the monoclinic Lu2WO6(100)/orthorhombic Si2CN4(100) heterointerface, lattice match 2 was studied in ML-r2SCAN+rVV10 with HSE06 band edges, where its valence offset (film less substrate) equals -1.61 eV. the trigonal lithium hexafluorozirconate (10-11)/cubic silicon(110) heterointerface, lattice match 4 was studied in ML-r2SCAN+rVV10 with HSE06 band edges, where its valence offset (film less substrate) equals -6.78 eV.